Sr2Pd2Ga [Immm] | ML-r2SCAN | G: 23.6 GPa
Y14Pa8CS2 [P4/mbm] | ML-r2SCAN | G: 35.3 GPa
Rb7SbTe2 [P2/m] | ML-r2SCAN+rVV10 | G: 5.7 GPa
ZrTa4As [P4/nmm] | ML-PBEsol | G: 62 GPa
Hf2Co2Ir2ZnIn [P-4m2] | ML-r2SCAN | G: 73 GPa
Zn2Hg3P [R-3m] | ML-r2SCAN | G: 10.3 GPa
YMgAl [P63/mmc] | ML-r2SCAN | G: 46.9 GPa
In5S4 [I4/m] | ML-r2SCAN | G: 14.6 GPa
AgTiO2 [P2/m] | ML-r2SCAN | G: 44.0 GPa
BaMg2Hg9 [I41/amd] | ML-r2SCAN | G: 10.3 GPa
NaTa(PO4)(OH) [P-1] | ML-r2SCAN+U+rVV10 | G: 40.8 GPa
LaAl2 [P63/mmc] | ML-r2SCAN | G: 44.9 GPa
Sr3Pt2O7 [I4/mmm] | ML-r2SCAN | G: 70 GPa
Ca2BiCoO6 [C2/m] | ML-r2SCAN | G: 60 GPa
Ti8Al7Zn3Ga7O40 [Cc] | ML-r2SCAN | G: 94 GPa
Ce4Zn15Si15Ni2Pd2 [R-3m] | ML-r2SCAN | G: 56 GPa